Estimates from a network trained on simulations for materials that may not exist (not calculations)

## full-Heusler Co2ZrSi (111)
ML-r2SCAN results
surface energy: 2.35 J/m²

## HoFeGe2 (150) [Cmcm]
ML-r2SCAN results
surface energy: 1.04 J/m²

## Mg2NbMoO6 (023) [C2/c]
ML-r2SCAN+U results
surface energy: 1.36 J/m²

## ordered Hf2BiSb0.5As0.5 (11-20) [P-3m1]
ML-r2SCAN results
surface energy: 1.08 J/m²

## NaAlSi2As4 [I-4], (210) surface
ML-r2SCAN results
surface energy: 0.58 J/m²

## Fe2SiAlSn2 [Pna21], (010) surface
ML-r2SCAN results
surface energy: 0.94 J/m²

## Ba3Li3Si4AuN12 (11-22) [P31]
ML-r2SCAN results
surface energy: 1.24 J/m²

## La2FeTe4 (010) [P21/m]
ML-r2SCAN+rVV10 results
surface energy: 0.57 J/m²